Estimated by a model fitted to DFT

Compound  Theory  Remark  Work of separation [J m⁻²]
Cr3C(011)/YPt2(110) junction  ML-estimated r2SCAN+rVV10  -  4.16
YF3(001)/Mo(110) interface  ML-estimated r2SCAN+rVV10  this method failed a lab check: a work of adhesion's change between two substrates  0.88
K3Bi(10-10)/GdInO3(11-20) junction  ML-estimated r2SCAN+rVV10  -  0.58
PrB6(111)/Pd3Te2(021) junction  ML-estimated r2SCAN+rVV10  -  1.69
MgMoN2(10-10)/BiO2(100) junction  ML-estimated r2SCAN+rVV10  -  2.2
NbC(100)/MgF2(100) junction  ML-estimated r2SCAN+rVV10  this method failed a lab check: work of separation  0.44
P-3m1 PdTe2(0001) on Fm-3m Fe3Al(111)  ML-estimated r2SCAN+rVV10  -  2.79
Y4C5(010)/RuAl(100) junction  ML-estimated r2SCAN+rVV10  -  4.25
ZrMo2(110)/LaMg2(110) junction  ML-estimated r2SCAN+rVV10  -  2.81
Cr3C(011)/LaMg3(100) junction  ML-estimated r2SCAN+rVV10  -  3.05
CaGa2As2(10-14)/BaO2(001) junction  ML-estimated r2SCAN+rVV10  -  0.76
TiSi(110)/Rh(001) interface  ML-estimated r2SCAN+rVV10  this method has passed no lab check, and failed one on pairs that react  4.77
LiZn(111)/FeP2(010) junction  ML-estimated r2SCAN+rVV10  this method failed a lab check: work of separation  1.51
LiZn(111)/CuAu(001) junction  ML-estimated r2SCAN+rVV10  -  2.73
P63/mmc Ti2GaC(0001) on P-3m1 SrMg2N2(0001)  ML-estimated r2SCAN+rVV10  this method failed a lab check: work of separation  1.42
NbP(101)/LiC(101) junction  ML-estimated r2SCAN+rVV10  this method failed a lab check: work of separation  0.98
MgWO4(−111)/Pt(001) interface  ML-estimated r2SCAN+rVV10  this method failed a lab check: a work of adhesion's change between two substrates  0.92
SrRuO3(010)/cubic La(100) junction  ML-estimated r2SCAN+rVV10  -  5.26
W2C(101)/PtAl(111) junction  ML-estimated r2SCAN+rVV10  -  4.4
Ti2C(100)/CuRhO2(01-12) junction  ML-estimated r2SCAN+rVV10  this method failed a lab check: work of separation  4.09
Zr(0001)/VB2(10-11) junction  ML-estimated r2SCAN+rVV10  -  4.62
TaB2(10-11)/CdCN2(01-12) junction  ML-estimated r2SCAN+rVV10  this method failed a lab check: work of separation  1.08
Cmcm AgCuS(010) on F-43m AlP(110)  ML-estimated r2SCAN+rVV10  -  1.18
AgYTe2(001)/Gd2Ti2O7(100) junction  ML-estimated r2SCAN+rVV10  -  1.03
Mo2N(101)/InGaSb2(001) [zincblende (100)] junction  ML-estimated r2SCAN+rVV10  this method failed a lab check: work of separation  3.06
Mg(0001) on C-ended W2C(110) (ζ-Fe2N structure)  ML-estimated r2SCAN+rVV10  this method has passed no lab check, and failed one on pairs that react  2.38
orthorhombic SrZrO3(101)/SrS(100) junction  ML-estimated r2SCAN+rVV10  -  1.69
Fm-3m CeO2(110) on R-3m SrCN2(01-12)  ML-estimated r2SCAN+rVV10  -  1.45
Pbam Ru5Si3(010) on Fm-3m TiN(100)  ML-estimated r2SCAN+rVV10  -  2.26
CoSi2(110)/Si(110) junction  ML-estimated r2SCAN+rVV10  this method failed a lab check: work of separation  3.15
Pt2Si(101)/WTe2(001) junction  ML-estimated r2SCAN+rVV10  -  0.84
ScGe(010)/NaCl(100) junction  ML-estimated r2SCAN+rVV10  this method failed a lab check: work of separation  0.78